Surrogate-model predictions

alpha-alumina in R-3c, no. 167, niobium on the aluminum site complexed with indium on the aluminum site by ML-predicted HSE06 => binding energy E$_b$ for $\mathrm{In_{Al}}$′′ + $\mathrm{Nb_{Al}}$′ -> ($\mathrm{In_{Al}}$–$\mathrm{Nb_{Al}}$)′′′ (energy released on pairing) 0.6 eV
ordered Hf$_{0.5}$Zr$_{0.5}$O$_2$ in Pc, no. 7, interstitial tantalum diffusion, ordered ferroelectric, doubly positive by ML-predicted r2SCAN => migration barrier 2.27 eV